Predictions of a model fitted to DFT for possibly hypothetical materials (not simulated directly).

formula & space group & theory & static relative permittivity \\
\hline
Te2SeO7 & Pmn21 & ML-r²SCAN+D4 & 15 \\
RhFe11NbTb6O30 & P42nm & ML-r²SCAN+U & 27 \\
Na4OCl2 & I4/mmm & ML-r2SCAN & 9 \\
SmK2P2S7 & Cc & ML-r²SCAN and r²SCAN+rVV10 & 8 \\